# Neural-network predictions for real and hypothetical materials

Q: What does ML-r2SCAN+rVV10 give for amorphous Zr52Ti33Nb9Ta6 oxide (remark: a learned potential made the glass)?
A: The ΔEf is -3.44 eV/atom.

Q: What does ML-r2SCAN meta-GGA give for amorphous Ta–Y–W (66 at.% Ta, 26 at.% Y and 8 at.% W) (remark: a learned potential made the glass)?
A: The ΔEf is 0.31 eV/atom.

Q: What does ML-r2SCAN+rVV10 give for amorphous In0.48Ga0.3Si0.22Ox (remark: a learned potential made the glass)?
A: The ΔEf is -2.13 eV/atom.

Q: What does ML-r2SCAN+rVV10 give for amorphous Hf–Sb–Se (7 at.% Hf, 49 at.% Sb and 44 at.% Se) (remark: a learned potential made the glass)?
A: The ΔEf is -0.24 eV/atom.

Task: estimate the ML-r2SCAN meta-GGA result for amorphous Hf43Ni44Si13 (remark: a learned potential made the glass).
Answer: ΔEf -0.47 eV/atom

Task: estimate the ML-r2SCAN+rVV10 result for amorphous Si–C–N–O (33 at.% Si, 36 at.% C, 22 at.% N and 9 at.% O, 1.743 g/cm3) (remark: a learned potential made the glass).
Answer: ΔEf -0.32 eV/atom

Task: estimate the ML-r2SCAN+rVV10 result for amorphous Si–Sb–Se (29 at.% Si, 28 at.% Sb and 43 at.% Se) (remark: a learned potential made the glass).
Answer: ΔEf -0.16 eV/atom

Q: What does ML-r2SCAN+rVV10 give for amorphous Ti0.57Nb0.37Zr0.06Ox (remark: a learned potential made the glass)?
A: The ΔEf is -3.14 eV/atom.

Q: What does ML-r2SCAN+rVV10 give for amorphous Si0.71Al0.2Ba0.09Ox (remark: a learned potential made the glass)?
A: The ΔEf is -3.06 eV/atom.

Q: What does ML-r2SCAN+rVV10 give for amorphous Ge0.61Nb0.24Zr0.1Bi0.05Ox (remark: a learned potential made the glass)?
A: The ΔEf is -2.17 eV/atom.

Q: What does ML-r2SCAN+rVV10 give for amorphous W26As22S36Se16 (remark: a learned potential made the glass)?
A: The ΔEf is -0.39 eV/atom.

Task: estimate the ML-r2SCAN+rVV10 result for amorphous Ca0.4Zr0.24Ta0.19Nb0.17Ox (remark: a learned potential made the glass).
Answer: ΔEf -3.29 eV/atom

Q: What does ML-r2SCAN+rVV10 give for amorphous Al61Ti35Ba4 oxide (remark: a learned potential made the glass)?
A: The ΔEf is -3.27 eV/atom.

Q: What does ML-r2SCAN+rVV10 give for amorphous Nb–Ga–Te (38 at.% Nb, 25 at.% Ga and 37 at.% Te) (remark: a learned potential made the glass)?
A: The ΔEf is -0.20 eV/atom.

Q: What does ML-r2SCAN+rVV10 give for amorphous Ge–Sb–S (8 at.% Ge, 31 at.% Sb and 61 at.% S) (remark: a learned potential made the glass)?
A: The ΔEf is -0.21 eV/atom.

Task: estimate the ML-r2SCAN+rVV10 result for amorphous Hf-Pb-Si-Mg-O-N (cation ratio Hf:Pb:Si:Mg = 49:22:15:14, N/(N+O) = 0.09) (remark: a learned potential made the glass).
Answer: ΔEf -2.97 eV/atom